{"formula": "1L-Sb2Te3 in contact with Mg (0001)", "xc": "ML-r2SCAN+rVV10", "unrelaxed work of separation [J/m²]": 0.75}
{"formula": "1L-arsenene in contact with Pd (111)", "xc": "ML-r2SCAN+rVV10", "unrelaxed work of separation [J/m²]": 2.00}
{"formula": "1L-HfS2 in contact with In (101)", "xc": "ML-r2SCAN+rVV10", "unrelaxed work of separation [J/m²]": 0.50}
{"formula": "1L-WSe2 in contact with VSe2", "xc": "ML-r2SCAN+rVV10", "unrelaxed work of separation [J/m²]": 0.31}
{"formula": "1L-PtSe2 in contact with VS2", "xc": "ML-r2SCAN+rVV10", "unrelaxed work of separation [J/m²]": 0.31}
{"formula": "1L-α-In2Se3 (tetrahedral In down) in contact with Al (110)", "xc": "ML-r2SCAN+rVV10", "unrelaxed work of separation [J/m²]": 0.71}
{"formula": "1L-WSSe (S side down) in contact with Zn (0001)", "xc": "ML-r2SCAN+rVV10", "unrelaxed work of separation [J/m²]": 0.45}
{"formula": "1L-TiS3 in contact with NiSi2 (110)", "xc": "ML-r2SCAN+rVV10", "unrelaxed work of separation [J/m²]": 0.56}
{"formula": "1L-GaSe in contact with Y (0001)", "xc": "ML-r2SCAN+rVV10", "unrelaxed work of separation [J/m²]": 4.73}
{"formula": "1L-SnO in contact with Ti3C2Cl2", "xc": "ML-r2SCAN+rVV10", "unrelaxed work of separation [J/m²]": 0.19}
{"formula": "1L-GeSe in contact with ZrC (100)", "xc": "ML-r2SCAN+rVV10", "unrelaxed work of separation [J/m²]": 1.03}
{"formula": "monolayer PdSe2 on 1T-TaSe2", "xc": "ML-r2SCAN+rVV10", "unrelaxed work of separation [J/m²]": 0.28}
{"formula": "1L-h-BN in contact with HfTe2", "xc": "ML-r2SCAN+rVV10", "unrelaxed work of separation [J/m²]": 0.25}
{"formula": "1L-SnO in contact with Os (10-10)", "xc": "ML-r2SCAN+rVV10", "unrelaxed work of separation [J/m²]": 2.38}
{"formula": "1L-SnS in contact with HfSiS", "xc": "ML-r2SCAN+rVV10", "unrelaxed work of separation [J/m²]": 0.35}
{"formula": "monolayer WSSe (Se side down) on TiS2", "xc": "ML-r2SCAN+rVV10", "unrelaxed work of separation [J/m²]": 0.30}
{"formula": "1L-antimonene in contact with Pd (100)", "xc": "ML-r2SCAN+rVV10", "unrelaxed work of separation [J/m²]": 2.37}
{"formula": "monolayer phosphorene on Sc(0001)", "xc": "ML-r2SCAN+rVV10", "unrelaxed work of separation [J/m²]": 4.81}
{"formula": "1L-MoS2 in contact with Tl (0001)", "xc": "ML-r2SCAN+rVV10", "unrelaxed work of separation [J/m²]": 0.50}
{"formula": "1L-phosphorene in contact with PtTe2", "xc": "ML-r2SCAN+rVV10", "unrelaxed work of separation [J/m²]": 0.33}
{"formula": "1L-WS2 in contact with HfTe2", "xc": "ML-r2SCAN+rVV10", "unrelaxed work of separation [J/m²]": 0.26}
{"formula": "1L-PtS2 in contact with Mg (10-10)", "xc": "ML-r2SCAN+rVV10", "unrelaxed work of separation [J/m²]": 1.71}
{"formula": "1L-phosphorene in contact with Al (111)", "xc": "ML-r2SCAN+rVV10", "unrelaxed work of separation [J/m²]": 0.70}
{"formula": "1L-α-In2Se3 (octahedral In down) in contact with Y (0001)", "xc": "ML-r2SCAN+rVV10", "unrelaxed work of separation [J/m²]": 6.05}
{"formula": "1L-α-In2Se3 (octahedral In down) in contact with WSi2 (110)", "xc": "ML-r2SCAN+rVV10", "unrelaxed work of separation [J/m²]": 1.44}
{"formula": "1L-BiOCl in contact with Au (111)", "xc": "ML-r2SCAN+rVV10", "unrelaxed work of separation [J/m²]": 0.38}
{"formula": "1L-PtS2 in contact with AuIn2 (111)", "xc": "ML-r2SCAN+rVV10", "unrelaxed work of separation [J/m²]": 0.61}
{"formula": "1L-SnO in contact with IrO2 (110)", "xc": "ML-r2SCAN+rVV10", "unrelaxed work of separation [J/m²]": 2.11}
{"formula": "1L-PdSe2 in contact with Cu3Au (111)", "xc": "ML-r2SCAN+rVV10", "unrelaxed work of separation [J/m²]": 1.46}
{"formula": "1L-arsenene in contact with TiSe2", "xc": "ML-r2SCAN+rVV10", "unrelaxed work of separation [J/m²]": 0.27}
{"formula": "1L-HfSe2 in contact with Ni (111)", "xc": "ML-r2SCAN+rVV10", "unrelaxed work of separation [J/m²]": 1.13}
{"formula": "1L-Bi2Se3 in contact with ZrN (100)", "xc": "ML-r2SCAN+rVV10", "unrelaxed work of separation [J/m²]": 1.71}